Estimates for ideal, clean interfaces

crystal & functional & remark & interface separation energy [J m-2] \\
\hline
Ni$_3$Ge (111)/Co$_2$FeSi (111) interface & ML-estimated r2SCAN+rVV10 & - & 4.15 \\
PdCoO$_2$ (01$\bar{1}$2)/TiSb$_2$ (112) interface & ML-estimated r2SCAN+rVV10 & - & 1.88 \\
PdCu$_3$ (110)/BaAg$_5$ (11$\bar{2}$1) interface & ML-estimated r2SCAN+rVV10 & - & 2.46 \\
YCo$_5$ (11$\bar{2}$1)/Ti$_3$AlC$_2$ (0001) interface & ML-estimated r2SCAN+rVV10 & - & 4.38 \\
Fd-3m LaRu2(100) on Im-3m Li(100) & ML-estimated r2SCAN+rVV10 & - & 1.94 \\
hexagonal MoS$_2$ (0001)/rhombohedral Ga$_2$O$_3$ (0001) interface & ML-estimated r2SCAN+rVV10 & - & 0.44 \\
Ti$_2$C (100)/CoCr$_2$O$_4$ (100) interface & ML-estimated r2SCAN+rVV10 & this method failed a lab check: work of separation & 3.9 \\
TmIn$_3$ (100)/SnO$_2$ (110) interface & ML-estimated r2SCAN+rVV10 & this method failed a lab check: work of separation & 2.43 \\
W$_5$Si$_3$ (100)/LaPb$_3$ (100) interface & ML-estimated r2SCAN+rVV10 & - & 2.14 \\
Fm-3m Au(100) on R-3m LiPb(11-20) & ML-estimated r2SCAN+rVV10 & - & 1.99 \\
RuO$_2$ (100)/ZnSiAs$_2$ (110) interface & ML-estimated r2SCAN+rVV10 & this method failed a lab check: work of separation & 1.72 \\
Zn (0001)/Hf (10$\bar{1}$0) interface & ML-estimated r2SCAN+rVV10 & - & 2.87 \\
PtGe$_2$ (110)/Y$_2$BiO$_2$ (103) interface & ML-estimated r2SCAN+rVV10 & - & 1.09 \\
La$_2$BiO$_2$ (101)/FeCo (110) interface & ML-estimated r2SCAN+rVV10 & - & 2.09 \\
Pd (111)/Na (111) interface & ML-estimated r2SCAN+rVV10 & - & 1.96 \\
Ni$_3$Sn$_4$ (20$\bar{1}$)/Nb (111) interface & ML-estimated r2SCAN+rVV10 & - & 3.48 \\